Surrogate-model predictions.

ML-r²SCAN predicts that Sb3S7I in Cmmm has an elastic stiffness C66 of 9 GPa.